These calculated values have been blurred a little, so none is exact

With approximate hybrid DFT (HSE06), we obtain for Ti on Al's site in α-Al2O3 (R-3c) an ε(0/-1) − E<sub>v</sub> of 6.36 eV.